Machine-learning estimates, not calculations

hafnon (HfSiO<sub>4</sub>), In<sub>Hf</sub>-P<sub>Hf</sub> complex | ML-estimated HSE (remark: shallow levels aren't counted) | (0/2-) defect level above the top of the valence band: 4.81 eV
monoclinic ZrO<sub>2</sub>, S<sub>O</sub>-V<sub>O</sub> complex | surrogate HSE | binding energy of the complex (energy cost of separating the pair) for Fermi level in the middle of the gap: 1.05 eV
zincblende BAs in F-43m, Ta interstitial migration, q = -1 | estimated r²SCAN | migration barrier: 2.64 eV
rhombohedral LaAlO3 in R-3c, Ca on La's site next to interstitial Na | ML-HSE | binding energy of the complex (energy cost of separating the pair) for neutral defects: 5.47 eV
zincblende InP in F-43m, Re interstitial migration, q = +1 | surrogate r²SCAN | migration barrier: 1.13 eV
cubic diamond (C), Ni<sub>C</sub>-V<sub>C</sub> complex | ML-predicted HSE | binding energy of the complex (energy cost of separating the pair) for Fermi level in the middle of the gap: 8.56 eV
rutile SnO2 in P42/mnm, Mo on Sn's site next to interstitial Co | surrogate HSE | binding energy of the complex (energy cost of separating the pair) for Fermi level in the middle of the gap: -1.2 eV
beta-Ga<sub>2</sub>O<sub>3</sub> in C2/m, Hf<sub>Ga</sub>-Nb<sub>Ga</sub> complex | ML-HSE | binding energy of the complex (energy cost of separating the pair) for Hf<sub>Ga</sub><sup>+</sup> + Nb<sub>Ga</sub><sup>0</sup> → (Hf<sub>Ga</sub>–Nb<sub>Ga</sub>)<sup>+</sup>: 0.14 eV